Machine-learning estimates, not calculations

alpha-quartz SiO₂ (space group #154), (As_Si + O_Si) complex / estimated HSE06 (remark: shallow levels aren't counted) / Ec − ε(-/0) 3.91 eV
2H-MoS₂ (space group #194), (O_S + Si_Mo) complex / ML-predicted HSE06 (remark: shallow levels aren't counted) / Ec − ε(2-/-) 0.63 eV
ordered Hf₀.₅Zr₀.₅O₂ (space group #7), (In_Hf + Ti_Zr) complex, an ordered alloy / ML-predicted HSE06 (remark: shallow levels aren't counted) / Ec − ε(0/+) 4.95 eV
wurtzite ZnO, (Ga_Zn + Ta_Zn) complex / ML-predicted HSE06 (remark: shallow levels aren't counted) / Ec − ε(2+/3+) 0.75 eV
α-Al₂O₃ (space group #167), (Fe_Al + Nᵢ) complex / surrogate HSE06 (remark: shallow levels aren't counted) / Ec − ε(2-/-) 3.09 eV
wurtzite AlN, (As_N + Li_Al) complex / estimated HSE06 (remark: shallow levels aren't counted) / Ec − ε(3+/4+) 4.91 eV
zincblende InP, (O_P + Coᵢ) complex / ML-estimated HSE06 (remark: shallow levels aren't counted) / Ec − ε(0/+) 0.36 eV
4H-SiC, (Mg_Si + Beᵢ) complex / ML-estimated HSE06 (remark: shallow levels aren't counted) / Ec − ε(0/+) 2.92 eV
ceria (CeO₂), (Zr_Ce + Zr_Ce) complex / ML-predicted HSE06 (remark: shallow levels aren't counted) / Ec − ε(0/+) 2.71 eV
beta-Ga₂O₃, (Zr_Ga + Coᵢ) complex / ML-predicted HSE06 (remark: shallow levels aren't counted) / Ec − ε(0/2+) 0.02 eV
HfSiO4 (space group I41/amd), Fe on Hf's site next to Se on O's site / ML-estimated HSE06 (remark: shallow levels aren't counted) / Ec − ε(-/0) 4.82 eV